# Surrogate-model predictions for possibly hypothetical materials

Within ML-r2SCAN meta-GGA, Cu3Zn(OH)6F2 (No. 14) (at T = 300 K) is found to have a lattice thermal conductivity along the c axis of 4.5 W m-1 K-1. Fr2IrI4Cl2 (No. 2) (at T = 300 K) was studied in ML-r2SCAN+rVV10, where its lattice thermal conductivity along the c axis equals 0.40 W m-1 K-1. Within ML-r2SCAN+rVV10, YIn7Se20 (No. 8) (at T = 300 K) is found to have a lattice thermal conductivity along the c axis of 0.56 W m-1 K-1. Within ML-r2SCAN meta-GGA, MgCr2V2S8 (No. 44) (at T = 300 K) is found to have a lattice thermal conductivity along the c axis of 1.46 W m-1 K-1.